Estimated by a model fitted to DFT

Within ML-estimated HSE06, a Mg_Ge substitution paired with Ti in place of one Ge atom in alpha-quartz GeO2 (remark: shallow levels aren't counted) is found to have a transition level above valence band (+1/0) of 0.94 eV.
A complex of Ga substituting for Hf and the Fe_i defect at nearest-neighbour separation in HfZrO4 (space group Pc) (an ordered alloy) was studied in ML-HSE06, where its binding energy (positive if they attract) (Ga_Hf(-1) + Fe_i(+1) → Ga_Hf–Fe_i(0)) equals 0.74 eV.